Estimated by a model fitted to DFT

At the ML-r²SCAN level, Cd_i diffusion in 3C-carborundum (q = 0) shows a migration barrier of 1.91 eV.